an ML model of a learned potential gives glassy Se–S (65 at.% Se and 35 at.% S) a density of 3.38 g/cm³.

an ML model of a learned potential gives amorphous As24Ge21Ta14Sb30Te11 a density of 5.63 g/cm³.

an ML model of a learned potential predicts that glassy Al–Te–S (14 at.% Al, 73 at.% Te and 13 at.% S) has a density of 5.11 g/cm³.

an ML model of a learned potential predicts that glassy La0.57Sc0.25Si0.12Sr0.06Ox has a density of 5.19 g/cm³.

an ML model of a learned potential predicts that glassy Sc0.51Ge0.49Ox has a density of 3.81 g/cm³.

an ML model of a learned potential gives glassy titanium silicon oxide (Si/(Ti+Si) = 0.24) a density of 3.67 g/cm³.

an ML model of a learned potential gives glassy silicon scandium titanium oxynitride (Si0.67Sc0.26Ti0.07O1.181N0.459) a density of 2.90 g/cm³.

an ML model of a learned potential predicts that glassy silicon aluminum yttrium oxynitride (Si0.47Al0.38Y0.15O0.979N0.504) has a density of 3.24 g/cm³.

an ML model of a learned potential predicts that amorphous As35Ge20Si13Se32 has a density of 4.20 g/cm³.

an ML model of a learned potential predicts that glassy titanium aluminum oxynitride (Ti0.82Al0.18O1.036N0.583) has a density of 4.38 g/cm³.

an ML model of a learned potential predicts that glassy As–Sb–Se (11 at.% As, 30 at.% Sb and 59 at.% Se) has a density of 4.97 g/cm³.

an ML model of a learned potential gives amorphous Se90Sr10 oxide a density of 3.78 g/cm³.